Al₂Hf₅Si₂ [Cmce, no. 64] by ML-r2SCAN -> interband ε2 (0.75 eV) 39.0
Ag₁₂Al₃Mg [P4/mmm, no. 123] by ML-r2SCAN -> interband ε2 (0.75 eV) 22.1
CoPtRh [Imm2, no. 44] by ML-r2SCAN -> interband ε2 (0.75 eV) 78
Co₂FeGe₆Zn₁₈ [P-62m, no. 189] by ML-r2SCAN -> interband ε2 (0.75 eV) 42.6